This document contains no calculations or measurements, only machine-learned estimates of what each named method would give. Some random noise has been added.

For a system consisting of an extra Na atom between lattice sites at the interface of BaGe6 on Si(001) (remark: an idealized interface), the ML-r2SCAN segregation energy (final minus initial energy as the dopant leaves the semiconductor interior for the best interface site) is -2.09 eV.
The ML-r2SCAN data give the dopant segregation energy (best interface site relative to the semiconductor interior, negative if the interface is preferred) for one Ag atom in an interstitial position at the Ti3Sb/Si(001) interface (remark: an idealized interface) as -1.6 eV.
The interface segregation energy (referenced to the dopant inside the semiconductor, negative if the best interface site attracts it) that ML-r2SCAN assigns to an interstitial O atom at the Hf5Sn3/SiGe(110) interface (remark: an idealized interface) is -2.1 eV.
The ML-r2SCAN data give the energy of segregation (dopant at the optimal interface site minus dopant in the semiconductor) for the S-on-Ge substitution sitting between the Hf3Ge2 film and the Ge(110) surface (remark: an idealized interface) as about -3.0 eV.
We report the ML-r2SCAN bulk-to-interface transfer energy (dopant energy at the best interface site minus that in the semiconductor) for Mg substituting for Si sitting between the AuZn film and the Si(110) surface (remark: an idealized interface) as -2.63 eV.
With the ML-r2SCAN functional, the interfacial segregation energy (energy at the preferred interface site, taking the semiconductor interior as zero) for Cl at an interstitial site at the Gd3Si5/SiGe(110) interface (remark: an idealized interface) works out to -4.6 eV.
Turning to an extra Cl atom between lattice sites at the buried interface of ScAl3-covered Si(110) (remark: an idealized interface), the ML-r2SCAN interface segregation energy (lowest-energy interface site minus semiconductor bulk site) amounts to -3.9 eV.
System: one Ru atom in an interstitial position in the interfacial region of Gd5Si3 (relaxed from COD 1533596)/Si(111) (remark: an idealized interface); functional: ML-r2SCAN; bulk-to-interface segregation energy: -2.7 eV.
The ML-r2SCAN functional places the segregation energy (best interface site versus semiconductor bulk, negative values favour pile-up) for the Cu_i defect sitting between the PtGe film and the Si(111) surface (remark: an idealized interface) at about -1.2 eV.
The segregation energy (final minus initial energy as the dopant leaves the semiconductor interior for the best interface site) for an interstitial Ru atom at the interface of Si(001) with an overlayer of TaAl3 (remark: an idealized interface), according to ML-r2SCAN, is -2.5 eV.
For reference, the ML-r2SCAN interfacial segregation energy (energy at the preferred interface site, taking the semiconductor interior as zero) for ScRu on Si(111) with the Hf_i defect at the interface (remark: an idealized interface) is -3.0 eV.
At the ML-r2SCAN level, the segregation energy (best interface site versus semiconductor bulk, negative values favour pile-up) for substitutional Be on the Ge site at the Ge(110) face beneath a layer of Sb (remark: an idealized interface) is -0.61 eV.
If ML-r2SCAN is used for the Ru interstitial where Sr5Si3 meets SiGe(001) (remark: an idealized interface), the resulting best-site segregation energy (interface minus semiconductor interior) is -1.0 eV.
Based on ML-r2SCAN, the interface segregation energy (referenced to the dopant inside the semiconductor, negative if the best interface site attracts it) for an extra N atom between lattice sites at the interface of Si(001) with an overlayer of ScIn3 (remark: an idealized interface) is estimated at -3.1 eV.
